Predictions of a model fitted to DFT for materials that may not exist (not simulated directly):

When a vacancy on the fluorine sublattice in LiPF6 [R-3, #148] (in the growth regime where the defect forms most readily) is calculated with ML-r2SCAN with HSE06 band edges (remark: further charges may be stable), the E_f(q = -1, EF = E_VBM) is 9.01 eV. We ran ML-r²SCAN on Rh5Mo4Mn5Ti6 [C2/m, #12] and found that its cohesive energy (E_coh) is 5.09 eV per atom. We ran ML-r²SCAN on Co3K2S4 [Fddd, #70] and found that its elastic stiffness C11 is 65 GPa. When the (103) surface of SrFe2Ge2 [I4/mmm] is calculated with ML-r²SCAN, the mean of the two principal surface stresses (tension positive) is 0.21 N/m. When VRu4O5 [P-3m1, #164] is calculated with ML-r²SCAN, the magnetization is 0.007 T. When MoInMnF6 [P-31c, #163] (calculated at 300 K) is calculated with ML-r2SCAN+U, the c-axis phonon thermal conductivity kph is 0.49 W/m-K. We ran ML-r²SCAN on Au6Ga2Mg6ErLa3 [P2/c, #13] and found that its resistivity–mean free path product along the worst axis is 31.5 ×10⁻¹⁶ Ω m². When Al3Cu [Cmcm, #63] is calculated with ML-r²SCAN, the interband imaginary permittivity ε″ at 5 eV is 3.41. We ran ML-r²SCAN on ScZn3N3 [P6_3/mcm, #193] and found that its polaron binding energy for holes is 78 meV. We ran ML-r2SCAN + spin-orbit coupling on Os18H22P4O8 [P-1, #2] and found that its conduction-electron spin splitting is 0.0 meV. When Ga2Ag4Ba3 [C2/m, #12] is calculated with ML-r²SCAN, the visible light transmittance of a 10 nm film is 37.8 %. We ran ML-r2SCAN + spin-orbit coupling on SnRb3GeBr4Cl3 [C2/c, #15] and found that its k-linear spin-splitting coefficient of the valence band is 0.0000 eV Å. When Fe3Rh4Cd [Im-3m] is calculated with ML-r²SCAN, the transverse acoustic velocity is 2.92 km s⁻¹. When InBiSe3 [Cmc2_1, #36] is calculated with ML-r2SCAN + spin-orbit coupling, the conduction-electron spin splitting is 123.6 meV. We ran ML-r²SCAN on Mn3Ru4Cu [Fmmm] and found that its largest principal plasma frequency is 4.36 eV. We ran ML-r2SCAN+U shifted to the HSE06 gap on GaPbF6 [R-3, #148] and found that its long-wavelength limit of the optical refractive index n∞ is 1.64.